Surrogate-model predictions

1. Ca3SiO(001) on Ge(110): ML-predicted r2SCAN+rVV10 work of separation per unit area 1.8 J m⁻²
2. Co2MnGa(110) on BeF2(10-11): ML-predicted r2SCAN+rVV10 (remark: this method failed a lab check: work of separation) work of separation per unit area 0.6 J m⁻²
3. NbIr(110) on hexagonal ZnS(10-10) [4H polytype]: ML-predicted r2SCAN+rVV10 (remark: this method failed a lab check: work of separation) work of separation per unit area 2 J m⁻²
4. Pnnm Zr2Se(100) on Pm-3n Nb3Pt(110): ML-predicted r2SCAN+rVV10 work of separation per unit area 2.7 J m⁻²
5. TiSi2(111) (Fddd) on TbMg(111): ML-predicted r2SCAN+rVV10 work of separation per unit area 2.7 J m⁻²
6. SrSn(010) on YB6(111): ML-predicted r2SCAN+rVV10 work of separation per unit area 1 J m⁻²
7. hexagonal NbN(10-10) on Sm2O2Te(101): ML-predicted r2SCAN+rVV10 (remark: this method failed a lab check: work of separation) work of separation per unit area 1 J m⁻²
8. Ru(0001) on Bi4Se3(0001): ML-predicted r2SCAN+rVV10 work of separation per unit area 2.3 J m⁻²
9. YbSi2(11-21) on MoC(10-11): ML-predicted r2SCAN+rVV10 work of separation per unit area 3.1 J m⁻²
10. Sn(100)/ZrSi(210) interface: ML-predicted r2SCAN+rVV10 (remark: this method has passed no lab check, and failed one on pairs that react) interface separation energy 1.6 J m⁻²
11. MgCu2(100) on cubic GeTe(100): ML-predicted r2SCAN+rVV10 (remark: this method failed a lab check: work of separation) work of separation per unit area 1.6 J m⁻²
12. Pt(100) on Na2Se(111): ML-predicted r2SCAN+rVV10 (remark: this method failed a lab check: work of separation) work of separation per unit area 1.1 J m⁻²
13. V2GaC(0001) on Al(111): ML-predicted r2SCAN+rVV10 work of separation per unit area 5.1 J m⁻²
14. CoGe(110) on Tm(0001): ML-predicted r2SCAN+rVV10 work of separation per unit area 3.7 J m⁻²
15. Ti2Se(110) on TiSe2(0001): ML-predicted r2SCAN+rVV10 work of separation per unit area 2.3 J m⁻²
16. Bi2Ru2O7(111) on Pr(0001): ML-predicted r2SCAN+rVV10 work of separation per unit area 4.6 J m⁻²
17. Pd2B(010) on FeAl3Si2(100): ML-predicted r2SCAN+rVV10 work of separation per unit area 3.1 J m⁻²
18. CrB4(100) on ScSi(001): ML-predicted r2SCAN+rVV10 work of separation per unit area 3.7 J m⁻²
19. TiSe2(0001) on NaBr(100): ML-predicted r2SCAN+rVV10 (remark: this method failed a lab check: work of separation) work of separation per unit area 0.2 J m⁻²
20. FePd(001) on AlO2H(100): ML-predicted r2SCAN+rVV10 (remark: this method failed a lab check: work of separation) work of separation per unit area 0.8 J m⁻²
21. InP(111)B on PbSe(111): ML-predicted r2SCAN+rVV10 work of separation per unit area 1.1 J m⁻²
22. Pd3Sn(111) on trigonal GeO2(10-10): ML-predicted r2SCAN+rVV10 (remark: this method failed a lab check: work of separation) work of separation per unit area 2 J m⁻²
23. Pt2B(0001) on Al6Ge5(10-11): ML-predicted r2SCAN+rVV10 (remark: this method failed a lab check: work of separation) work of separation per unit area 3.1 J m⁻²
24. Fm-3m Pb(110) on Fd-3m NdPt2(110): ML-predicted r2SCAN+rVV10 work of separation per unit area 2 J m⁻²
25. AlPO4(10-10) on TiO2(100) (P4_2/mnm): ML-predicted r2SCAN+rVV10 work of separation per unit area 1 J m⁻²
26. Nb6C5(11-1) on BeF2(10-10): ML-predicted r2SCAN+rVV10 (remark: this method failed a lab check: work of separation) work of separation per unit area 1.4 J m⁻²
27. Gd3BiO3(001) on BaCl2(001): ML-predicted r2SCAN+rVV10 work of separation per unit area 0.7 J m⁻²
28. I4/mcm Hf2Ge(112) on P63mc ZnO(10-10): ML-predicted r2SCAN+rVV10 (remark: this method failed a lab check: work of separation) work of separation per unit area 2.9 J m⁻²
29. Ta(110) on SrF2(110): ML-predicted r2SCAN+rVV10 (remark: this method failed a lab check: work of separation) work of separation per unit area 0.7 J m⁻²
30. P4/nmm ZrSiSe(001) on Fm-3m Cs2ZrCl6(100): ML-predicted r2SCAN+rVV10 (remark: this method failed a lab check: work of separation) work of separation per unit area 0.2 J m⁻²
31. Pm-3m TiTc(110) on I4/mmm NbGa3(112): ML-predicted r2SCAN+rVV10 work of separation per unit area 4.2 J m⁻²
32. Pnma CaTiO3(010) on Pnma LaCrO3(001): ML-predicted r2SCAN+rVV10 work of separation per unit area 1.4 J m⁻²